Estimated by a model fitted to DFT

When hexagonal Ru(10-11)/cubic ScAl3(111) is calculated with ML-r²SCAN+rVV10, the work of separation per unit area is 4.76 J/m².

When cubic Co2MnSi(110)/cubic CoAl(110) is calculated with ML-r²SCAN+rVV10, the work of separation per unit area is 5.08 J/m².